Estimated by a model fitted to DFT

| compound | space group | system | theory | remark | result |
|---|---|---|---|---|---|
| gallium mononitride | - | Nᵢ–Niᵢ center | ML-predicted HSE | shallow levels aren't counted | (3+/2+) CTL below the CBM 3.14 eV |
| zinc-blende GaAs | F-43m | Sn on Ga's site next to Ta on Ga's site | ML-predicted HSE | - | binding energy of the complex for neutral defects (energy cost of separating the pair) 0.09 eV |
| monoclinic hafnium(IV) oxide | - | K_{Hf}–P_{O} center | ML-estimated HSE | shallow levels aren't counted | (4+/2+) CTL above the VBM 1.87 eV |
| bixbyite diindium trioxide | Ia3̄, cubic | Nb_{In}–Si_{In} center | surrogate HSE | - | binding energy of the complex for Nb_{In}•• + Si_{In}• → (Nb_{In}–Si_{In})••• (energy cost of separating the pair) -0.08 eV |
| α-quartz silicon(IV) oxide | - | Beᵢ–Feᵢ center | estimated HSE | shallow levels aren't counted | (2+/+) CTL above the VBM 4.37 eV |
| baddeleyite (zirconium(IV) oxide) | - | Re_{Zr}–S_{O} center | ML-predicted HSE | shallow levels aren't counted | (−/2−) CTL above the VBM 4.68 eV |
| zinc-blende SiGe | F-43m | Ag on Ge's site next to interstitial vanadium (V, which isn't a vacancy), an ordered alloy | estimated HSE | - | binding energy of the complex for Ag_{Ge}× + vanadiumᵢ• → (Ag_{Ge}–vanadiumᵢ)• (energy cost of separating the pair) 1.28 eV |
| 4H-carborundum | - | Be_{Si}–Sn_{Si} center | ML-estimated HSE | - | binding energy of the complex for Be_{Si}′ + Sn_{Si}× → (Be_{Si}–Sn_{Si})′ (energy cost of separating the pair) 0.13 eV |
| θ-aluminum(III) oxide | - | diffusion of O-site P via O vacancies, charge state +3 | surrogate r²SCAN | - | migration barrier 2.45 eV |
| aluminium nitride | - | Zn_{Al}–Cᵢ center | ML-predicted HSE | - | binding energy of the complex for Zn_{Al}′ + Cᵢ′′ → (Zn_{Al}–Cᵢ)′′′ (energy cost of separating the pair) -0.72 eV |
| alpha-SnO | P4/nmm | Re on Sn's site next to Si on O's site | ML-predicted HSE | - | binding energy of the complex for Fermi level at the conduction band minimum (energy cost of separating the pair) 0.79 eV |
| ordered zinc-blende As₂GaIn | - | Si hopping between interstitial positions, charge state -2 | ML-r²SCAN | - | migration barrier 0.75 eV |